These calculated values have been blurred a little, so none is exact

When a defect pair of N at the O position and Cu in an interstitial position in alpha-quartz silica is calculated with approximate DFT-HSE06, the E_b for N(O)^{0} + Cu(i)^{1+} → (N(O)–Cu(i))^{1+} (energy cost of separating the pair) is 1.65 eV.

We ran approximate DFT-HSE06 on S on As's site next to interstitial H in zinc-blende GaAs (F-43m) and found that its (2+/0) level relative to the valence band maximum is 0.41 eV.

We ran approximate DFT-HSE06 on a defect pair of As at a substitutional site and Sb at a substitutional site in diamond cubic silicon and found that its E_b for As(Si)^{1+} + Sb(Si)^{1+} + e⁻ → (As(Si)–Sb(Si))^{1+} (energy cost of separating the pair) is -0.65 eV.

When a defect pair of a Ga-on-Zn antisite and W at the In position in monoclinic IGZO (P2/m) (ordered alloy structure) is calculated with approximate DFT-HSE06, the (3+/2+) level relative to the valence band maximum is 2.82 eV.

We ran approximate DFT-HSE06 on a defect pair of Sr at the Hf position and W at the Hf position in monoclinic HZO (Pc) (ordered alloy structure) (remark: some electrons of Sr_Hf–W_Hf(-5) may be the host's own; Sr_Hf–W_Hf(-5) may not be converged) and found that its (3-/5-) level relative to the valence band maximum is 4.95 eV.

We ran approximate DFT-HSE06 on Zn-vacancy-assisted migration of Zn-site Al in wurtzite zinc oxide (1- charge state) and found that its E_m in the (0 0 1) plane is 1.85 eV.

When H(i) diffusion in zinc-blende cadmium telluride (1+ charge state) is calculated with approximate DFT-r2SCAN, the three-dimensional migration energy is 0.42 eV.

We ran approximate DFT-HSE06 on S migration by the vacancy mechanism in GeO2 (P42/mnm) (rutile, on O's site, paired with a vacancy of O, charge +2) and found that its E_m in the (0 0 1) plane is 1.51 eV.

When a defect pair of Mg at the Ti position and Y at the Ti position in anatase titanium dioxide is calculated with approximate DFT-HSE06 (remark: the host may rearrange around Mg_Ti–Y_Ti(+1); a lower state of Mg_Ti–Y_Ti(+1) may be missing; the host may rearrange around Y_Ti(+1)), the E_b for Mg(Ti)^{0} + Y(Ti)^{1+} → (Mg(Ti)–Y(Ti))^{1+} (energy cost of separating the pair) is 1.18 eV.

When N on O's site next to N on O's site in rutile SnO2 (P42/mnm) is calculated with approximate DFT-HSE06, the (3+/2+) level relative to the valence band maximum is 1.35 eV.

We ran approximate DFT-HSE06 on a defect pair of S at the O position and an O-site vacancy in β-gallium(III) oxide and found that its (2+/0) level relative to the valence band maximum is 2.71 eV.

When Na(i) diffusion in zircon-type hafnium silicate (1+ charge state) is calculated with approximate DFT-HSE06, the migration energy along [0 0 1] is 0.15 eV.

We ran approximate DFT-r2SCAN on La(i) diffusion in cuprite copper(I) oxide (3+ charge state) (remark: The lowest form's or the saddle's largest moves, in the smaller cell and then in HSE06, add up to over 0.8 Å, so HSE06's value is less sure) and found that its three-dimensional migration energy is 0.45 eV.

We ran approximate DFT-r2SCAN on Cr(i) diffusion in zinc-blende ZnTe (1+ charge state, unpaired electrons: 5) and found that its three-dimensional migration energy is 0.18 eV.

We ran approximate DFT-HSE06 on a defect pair of Ge at the Al position and Hf at the Al position in alpha-aluminum oxide and found that its (0/1-) level relative to the valence band maximum is 6.86 eV.

We ran approximate DFT-HSE06 on a defect pair of Mo at the In position and Sn at the In position in bixbyite indium(III) oxide (Ia-3) (remark: at or just beyond a band edge in HSE06) and found that its (2+/1+) level relative to the valence band maximum is 2.31 eV.